Estimated by a model fitted to DFT

alpha-quartz SiO2 (P3_221), phosphorus-sodium pair (P_Si–Na_i) | ML-estimated DFT-HSE06 | pairing energy (neutral pair from neutral constituents, positive = bound): 3.72 eV